ML-r²SCAN+U on a learned potential's paths gives lithium vacancy migration in cubic ordered Na0.75Li0.25DyCu6O8 (Im-3) (ion charge: 2, path: the easiest) a migration barrier of 1.40 eV. ML-r²SCAN on a learned potential's paths predicts that oxygen interstitial migration in rhombohedral Ir6Zr2Hf6O5 (R-3) (path: the easiest) has a migration barrier of 1.67 eV. ML-r²SCAN on a learned potential's paths predicts that potassium vacancy migration in tetragonal Ga3KGe (I4mm) (path: the easiest) has a migration barrier of 0.96 eV. ML-r²SCAN on a learned potential's paths gives Al migration by the interstitial mechanism in Sc5Al3C4 (P4/mbm) (path: the easiest) a migration barrier of 0.76 eV. ML-HSE06 on a learned potential's paths gives magnesium vacancy migration in hexagonal SnMg3N3 (P63/mmc) (ion charge: 2, path: the easiest) a migration barrier of 1.24 eV. ML-r²SCAN on a learned potential's paths predicts that gold interstitial migration in tetragonal AuIrTi2 (P4/mmm) (path: the easiest) has a migration barrier of 0.33 eV. ML-r²SCAN on a learned potential's paths gives oxygen vacancy migration in triclinic Ti2Al2O7 (P1) (ion charge: -2, path: the easiest) a migration barrier of 0.79 eV. ML-r²SCAN on a learned potential's paths predicts that silver interstitial migration in rhombohedral MgAg2SiSe4 (R3m) (ion charge: 1, path: the easiest) has a migration barrier of 0.15 eV.